Calculated results with some random noise added

Task: estimate the approximate HSE06 result for an As_C substitution paired with a S atom occupying a C site in diamond (C) (remark: As_C–S_C(+3) may not be converged).
Answer: binding energy (Fermi level at the valence band's top) -3.62 eV

Task: estimate the approximate r2SCAN result for interstitial Hf with charge +4 in InGaZnO4 (ordered crystalline) (remark: In r2SCAN a form with the displaced host atom further from the guest, or the host further rearranged, lies up to 0.9 eV below the lowest compact form).
Answer: migration barrier (along [0 1 0]) 1.54 eV

Q: What does approximate HSE06 give for a complex of the Mg_Ti substitutional defect and N substituting for O at nearest-neighbour separation in anatase TiO2 (I41/amd)?
A: The CBM-referenced depth of ε(0/-3) is 0.76 eV.

Task: estimate the approximate HSE06 result for an extra O atom between lattice sites next to the Sc_Si substitutional defect in 4H-SiC.
Answer: 0/-1 ionization level above the VBM 1.56 eV

Q: What does approximate HSE06 give for Be occupying one Ga site next to the Be-on-Ga substitution in β-Ga2O3?
A: The -1/-2 charge-state transition energy above the VBM is 1.66 eV.

Task: estimate the approximate HSE06 result for Pd_int carrying total charge +2 in rhombohedral LiTaO3 (unpaired electrons: 2) (remark: If the spin changes on the way, to 0 unpaired electrons, the barrier in r2SCAN could be as low as 1.75 eV; If the spin changes on the way, to 0 unpaired electrons, the barrier in HSE06 could be as low as 1.71 eV).
Answer: migration barrier (in all three dimensions) 2.01 eV

Task: estimate the approximate HSE06 result for C migration by the interstitial mechanism in Cu2O (Pn-3m) (cuprite, charge 0) (remark: In r2SCAN the search met a form with two or more host atoms on other elements' sites, 1.3 eV under the path's top).
Answer: migration enthalpy (in all three dimensions) 2.41 eV

Task: estimate the approximate HSE06 result for the Te_Si–V_Si complex, q = 0 in Si (Fd-3m) (diamond-cubic, unpaired electrons: 2) (remark: If the spin changes on the way, to 0 unpaired electrons, the barrier in r2SCAN could be as low as 1.95 eV; If the spin changes on the way, to 0 unpaired electrons, the barrier in HSE06 could be as low as 1.97 eV).
Answer: migration barrier (in all three dimensions) 2.45 eV